Surrogate-model predictions

ML-DFT-HSE06 predicts that the beryllium–sodium complex (Be_Ti–Na_Sr) in tetragonal strontium titanium oxide (I4/mcm) has an Eb for Be_Ti^0 + Na_Sr^- → (Be_Ti–Na_Sr)^- (positive if bound) of 0.12 eV.
ML-predicted DFT-HSE06 gives the rhenium–sulfur complex (Re_B–S_N) in c-boron nitride an Eb for neutral pair from neutral constituents (positive if bound) of 2.32 eV.
surrogate DFT-HSE06 predicts that B on Ge's site next to Sr on Ge's site in rutile GeO2 (P42/mnm) has an Eb for neutral pair from neutral constituents (positive if bound) of 1.87 eV.
surrogate DFT-HSE06 predicts that the tantalum–titanium complex (Ta_W–Ti_W) in 2H-tungsten disulphide has an Eb for Ta_W^- + Ti_W^- → (Ta_W–Ti_W)^2- (positive if bound) of -0.57 eV.